Values estimated by a neural network for possibly hypothetical materials

[ML-r2SCAN] I1 Rb1(331) surface (space group Fm-3m, #225): ionization potential = 5.74 eV
[ML-r2SCAN] Nb3Mg on amorphous ZrO2 with 4.5 O/nm² between them (remark: a learned potential made the glass; this method failed a lab check): effective work function = 3.66 eV
[ML-r²SCAN with HSE06 band edges] WC on AlN(0001) (remark: this method failed a lab check): electron barrier = 2.56 eV
[ML-r²SCAN+rVV10] HgH₁₂C₁₆S₂N₈ (space group P2₁, #4): hole mass = 5.5 m_e
[ML-r²SCAN+rVV10] 1L-MoSi₂N₄ on a Hf(10-10) electrode: unrelaxed work of separation = 0.69 J/m²
[ML-r2SCAN] Ag1 Al3 Ga1(116) surface (space group I-4m2, #119): surface energy = 0.80 J/m2
[ML-r2SCAN] Al2 Au1 Ni3 Ti2 (space group P3m1, #156): formation energy = -0.56 eV/atom
[ML-HSE06] Br7 Cl1 Co8 O24 Pb8 (space group Pnma, #62): electronic permittivity = 5.86
[ML-r²SCAN+rVV10] Ag(111) on Ti5Si3(10−10) (Mn5Si3 structure) (remark: this method failed a lab check): work of separation = 2.41 J/m²
[ML-r2SCAN] Al1 As1 B4 Hf1 O11 (space group P-1, #2): bulk modulus = 97 GPa
[ML-r²SCAN+rVV10] TePbAs2 (space group Cmcm): predicted band gap = 0.00 eV
[ML-r²SCAN+rVV10] Bi1 Mg1 Sb1 (space group P4/nmm, #129): plasma frequency = 5.34 eV
[ML-r2SCAN] Al4 Pt2 Sc1 (space group R-3m, #166): plasma frequency = 4.93 eV
[ML-r²SCAN+rVV10 with HSE06 band edges] Ca2MgBi2 (space group P21/c, #14), aluminum atom occupying a bismuth lattice site, at the chemical potential limit most favorable to the defect (remark: further charges may be stable): formation energy with Fermi level in mid gap = 1.56 eV
[ML-r²SCAN+rVV10] cubic YPt₃(100) on top of orthorhombic Ag₂O₃(110) (remark: this method failed a lab check): work of separation = 5.03 J/m²
[ML-HSE06 with spin–orbit coupling] interface of Ge₀.₈₇₅Si₀.₁₂₅ with Sn₀.₀₆₂₅Ge₀.₉₃₇₅ grown on Si₀.₉₀₆₂₅Sn₀.₀₉₃₇₅(001) (remark: this method failed a lab check): hole barrier from the first layer into the second = -0.26 eV
[ML-r2SCAN] Ir₃Ag/a-ZrO₂ interface, with 4.5 interfacial O atoms per nm² (remark: a learned potential made the glass): unrelaxed work of separation = 2.33 J/m²
[ML-r2SCAN] In6 K4 La11 (space group I4/mmm, #139): formation energy = -0.33 eV/atom
[ML-r2SCAN] SrZrTeO6 (space group P-31c) (remark: without LO-TO splitting): highest zone-center phonon = 699 cm-1
[ML-r2SCAN] Os1 P4 Si2 (space group P1, #1): electron effective mass = 0.49 m_e
[ML-r2SCAN] Sc dissolved in W at 900 K: free energy of segregation to grain boundaries = -0.69 eV
[ML-r²SCAN+rVV10] P-6m2 InSe(0001) on P63/mmc BaNiO3(10-10) (remark: this method failed a lab check): work of separation = 0.25 J/m²
[ML-r²SCAN+rVV10 with HSE06 band edges] Ca2 Cd1 P2 (space group P-3m1, #164), substitutional zirconium on the calcium site (Zr_{Ca}) (remark: further charges may be stable): transition level above valence band (+1/0) = 1.44 eV
[ML-r²SCAN+rVV10] Ca1 Sb2 Te1 Y2 (space group I4/mmm, #139): plasma frequency = 1.80 eV
[ML-r²SCAN+rVV10 with HSE06 band edges] 1L-WSSe (S side down) on a Zn(0001) electrode (remark: this method failed a lab check): electron barrier = 0.37 eV
[ML-r²SCAN+rVV10 with HSE06 band edges] Ca2Mg7NiTe9 (space group R3m), Ca on Ni's site, in the growth that favours it most (remark: further charges may be stable): formation energy with Fermi level in mid gap = 1.12 eV
[ML-r2SCAN] In6 La1 Rh4 (space group I-42m, #121): plasma frequency = 2.47 eV
[ML-r2SCAN] In31 Ir2 Sb33 Sc1 (space group Pnma, #62): bulk modulus = 46.2 GPa
[ML-r²SCAN+rVV10] U11As4S24 (space group C2/m): bulk modulus = 68 GPa
[ML-r2SCAN] CoSi/AlP(001) interface: interface energy = 1.87 J/m²
[ML-r2SCAN] P2 Ra1 Zn2 (space group I4/mmm, #139): hole mass = 0.48 m_e
[ML-r2SCAN] KTh2V3O12 (space group C2/c) (remark: without LO-TO splitting): highest zone-center phonon = 940 cm-1